Predictions of a model fitted to DFT for materials that may not exist.

Calculations on the (20-1) surface of Ba2MgSi2O7 [C2/c] (from the bulk band edges) with ML-r²SCAN yield an ionization potential (IP) of 6.42 eV.